Y3BS6 (No. 36), temperature: 300 K | ML-r2SCAN meta-GGA | median lifetime of heat-carrying phonons 14.6 ps
SnAs2O4 (No. 14), temperature: 300 K | ML-r2SCAN meta-GGA | median lifetime of heat-carrying phonons 6.3 ps
PtB4O7 (No. 63), temperature: 300 K | ML-r2SCAN+U | median lifetime of heat-carrying phonons 40.3 ps
AgGa3As2S2 (P-4m2), at 300 K | ML-r2SCAN meta-GGA | median lifetime of heat-carrying phonons 6.5 ps
Ba2TeO4 (C2/m), at 300 K | ML-r2SCAN meta-GGA | median lifetime of heat-carrying phonons 3.36 ps
K4ZnCuSi2O8 (C2221), at 300 K | ML-r2SCAN meta-GGA | median lifetime of heat-carrying phonons 2.59 ps
PrPdSbO6 (No. 149), temperature: 300 K | ML-r2SCAN meta-GGA | median lifetime of heat-carrying phonons 13.3 ps
RbTa3O8 (P21/m), at 300 K | ML-r2SCAN meta-GGA | median lifetime of heat-carrying phonons 7.0 ps
LaAsP4 (No. 11), temperature: 300 K | ML-r2SCAN meta-GGA | median lifetime of heat-carrying phonons 17.3 ps
LaCaSbO (No. 129), temperature: 300 K | ML-r2SCAN meta-GGA | median lifetime of heat-carrying phonons 8.9 ps
Re2TeS6 (No. 12), temperature: 300 K | ML-r2SCAN+rVV10 | median lifetime of heat-carrying phonons 27.0 ps
Li2VF6 (No. 136), temperature: 300 K | ML-r2SCAN meta-GGA | median lifetime of heat-carrying phonons 2.13 ps
H2PdCl4 (No. 130), temperature: 300 K | ML-r2SCAN meta-GGA | median lifetime of heat-carrying phonons 4.6 ps
Ba6ZnIr2O12 (C2/m), at 300 K | ML-r2SCAN meta-GGA | median lifetime of heat-carrying phonons 12.7 ps
AgIn5Se4S4 (No. 111), temperature: 300 K | ML-r2SCAN+rVV10 | median lifetime of heat-carrying phonons 13.7 ps
KNaTlNbO5 (No. 129), temperature: 300 K | ML-r2SCAN meta-GGA | median lifetime of heat-carrying phonons 4.8 ps
erbium oxysulphide (No. 164), temperature: 300 K | ML-r2SCAN meta-GGA | median lifetime of heat-carrying phonons 23.5 ps
PrIrH6 (No. 166), temperature: 300 K | ML-r2SCAN meta-GGA | median lifetime of heat-carrying phonons 10.8 ps
Li2TmGa2AgS6 (No. 8), temperature: 300 K | ML-r2SCAN meta-GGA | median lifetime of heat-carrying phonons 10.3 ps
C8H7NdO9 (P21/c), at 300 K | ML-r2SCAN meta-GGA | median lifetime of heat-carrying phonons 6.3 ps
Ca2TiS4 (No. 95), temperature: 300 K | ML-r2SCAN meta-GGA | median lifetime of heat-carrying phonons 6.6 ps
phenakite-type lithium zinc orthophosphate, temperature: 300 K | ML-r2SCAN meta-GGA | median lifetime of heat-carrying phonons 23.2 ps
BaAl4O7 (No. 62), temperature: 300 K | ML-r2SCAN meta-GGA | median lifetime of heat-carrying phonons 0.83 ps
YCr(BO3)2 (R-3), at 300 K | ML-r2SCAN+U | median lifetime of heat-carrying phonons 10.8 ps
TaWO4 (Cmmm), at 300 K | ML-r2SCAN+U | median lifetime of heat-carrying phonons 13.7 ps
YNb2InO8 (No. 15), temperature: 300 K | ML-r2SCAN meta-GGA | median lifetime of heat-carrying phonons 5.5 ps
BaSr11Li6As7P3 (No. 187), temperature: 300 K | ML-r2SCAN+rVV10 | median lifetime of heat-carrying phonons 9.4 ps
BaAl2SiS6 (No. 1), temperature: 300 K | ML-r2SCAN meta-GGA | median lifetime of heat-carrying phonons 5.9 ps
KLi2BN2 (No. 139), temperature: 300 K | ML-r2SCAN meta-GGA | median lifetime of heat-carrying phonons 1.77 ps
ErNi2ScO5 (Pbam), at 300 K | ML-r2SCAN+U | median lifetime of heat-carrying phonons 12.2 ps
B2GaSb3 (No. 119), temperature: 300 K | ML-r2SCAN+rVV10 | median lifetime of heat-carrying phonons 163 ps
RbNaLa2Se2S2 (R-3m), at 300 K | ML-r2SCAN meta-GGA | median lifetime of heat-carrying phonons 10.3 ps